Learned estimates of DFT results for real and hypothetical materials (not calculations):

[ML-r2SCAN+rVV10] Ba2YPbTe5 (Cmc2_1, No. 36): volume = 36.8 Å3/atom